Approximate values from a learned model for materials that may not exist:

| Crystal | Symmetry | Functional | Result |
|---|---|---|---|
| tetragonal UNa2GeO6 | P42/m, no. 84 | ML-r²SCAN | B0 63 GPa |
| tetragonal CuRb2NOF5 | I4mm, no. 107 | ML-HSE | predicted band-gap energy 3.27 eV |